Surrogate-model predictions

| compound | system | method | remark | -1/-2 thermodynamic level (from VBM) [eV] |
|---|---|---|---|---|
| α-quartz SiO2 | K_i interstitial beside a Si vacancy | ML-estimated HSE06 | shallow levels aren't counted | 4.85 |